Q: What does ML-r2SCAN meta-GGA give for O12Pt2RaTe3 (R-3m, No. 166)?
A: The r2SCAN gap without SOC is 0.55 eV.

Q: What does ML-r2SCAN shifted to the HSE06 gap give for CsF6NaRbTl (P63/m, No. 176)?
A: The Abbe value is 59.5.

Q: What does ML-r2SCAN meta-GGA give for MgSi (Cmcm, No. 63)?
A: The ε′(633 nm) is 12.8.

Q: What does ML-r2SCAN meta-GGA give for SrNb4S8 (R-3m)?
A: The color coordinate L* is 59.4.

Q: What does ML-r2SCAN meta-GGA give for AgCuMg (C2/m, No. 12)?
A: The average volume per atom is 15.7 Å3/atom.

Task: estimate the ML-r2SCAN meta-GGA result for P4Zn (P21/c, No. 14).
Answer: vibrational free energy at 50 K 48.6 meV per atom

Q: What does ML-r2SCAN with HSE06 band edges give for the Au3In/SiGe(110) contact (remark: this method failed a lab check)?
A: The E_F − E_v at the interface is 0.15 eV.

Task: estimate the ML-r2SCAN meta-GGA result for the (10-1) facet of P4Sc3 (P-1, No. 2).
Answer: directionally averaged tensile surface stress 1.24 N/m